crystal, symmetry, case, functional, remark, result
(111)-oriented Co₂C surface, #58, -, ML-r2SCAN, -, surface formation energy 2.07 J/m²
amorphous Sr48La38Y14 oxide, -, -, ML-r2SCAN+rVV10, a learned potential made the glass, Young's modulus 63 GPa
Ge₄₀Si₁₆Se₄₄ glass, -, -, ML-r2SCAN, a learned potential made the glass, static dielectric constant 15.0
ZrSi2O6, C2/c, -, ML-r2SCAN, -, high-frequency dielectric constant 2.97
(SrO)₀.₅₆(TiO₂)₀.₂₃(SiO₂)₀.₂₁ glass, -, -, ML-r2SCAN with HSE06's shift, a learned potential made the glass; this method failed a lab check, estimated band gap energy by the Tauc method 4.81 eV
stack with a mixed oxide of terbium (75%) and phosphorus (25%) between amorphous SiO₂ and amorphous HfO₂, -, -, ML-r2SCAN, a learned potential made the glass; this method failed a lab check; the HfO2 is largely crystalline, change in threshold voltage -0.359 V
Ca₂PbSe₃, #71, -, ML-r2SCAN, -, B_0 51.2 GPa
MgZnTe2, I-42d, -, ML-r2SCAN and r2SCAN+rVV10, -, static ε_r 8.6
SrMoO4, C2/m, O vacancy, ML-r2SCAN with HSE06 band edges, further charges may be stable, (1+/0) CTL above the VBM 3.70 eV
Cu13Te2Se4S4, F-43m, -, ML-r2SCAN, -, ħω_p (r²SCAN) 2.13 eV
CaGa₅Si₃, #129, -, ML-r2SCAN, -, B_0 66 GPa
RuAl(110)/1L PdS₂, -, -, ML-r2SCAN+rVV10 with HSE06 band edges, this method failed a lab check, Schottky barrier height for electrons 0.83 eV
NiTi/a-HfO₂, -, -, ML-r2SCAN, a learned potential made the glass, work of adhesion W_ad for rigid separation 3.42 J/m²
(100)-oriented SrZrF₆ surface, #225, from the bulk band edges, ML-r2SCAN, -, ionization potential (IP) 10.09 eV
Na₃ZnB₅O₁₀, #14, -, ML-r2SCANh, without LO-TO splitting, highest-frequency Γ mode without LO–TO splitting 1521 1/cm
Hf3SnO8, P-1, -, ML-r2SCAN+rVV10, -, electron effective mass m* 0.74 m_e